So the ML-estimated energy gap of Gd₂N₀.₂₅Sb₀.₇₅Br₃ is 1.7 eV.
So the ML-estimated energy gap of SbRuS is 0.9 eV.
So the ML-estimated energy gap of Cd₅Si₂Sb₃P₃ is 0.8 eV.
So the ML-estimated energy gap of Fe₀.₈Ru₀.₂Sb₂Te is 0.15 eV.
So the ML-estimated energy gap of Nb₂Tl₃Cs₃Se₈ (space group C2/c) is 1.9 eV.
So the ML-estimated energy gap of Mg₂LiRbO₃ is 5.7 eV.
So the ML-estimated energy gap of Na₀.₄K₀.₆AsSe₂ is 1.8 eV.
So the ML-estimated energy gap of Na₃Ta₁.₉Nb₀.₁AsSe₁₁ is 1.8 eV.
So the ML-estimated energy gap of Na₅SbO₄ is 3.0 eV.
So the ML-estimated energy gap of K₀.₉₉Cs₀.₀₁Cl (space group Fm3̄m) is 8.0 eV.
So the ML-estimated energy gap of Cs₂.₂₅K₀.₇₅Lu₂I₉ is 3.6 eV.
So the ML-estimated energy gap of RbCuHfS3 is 1.7 eV.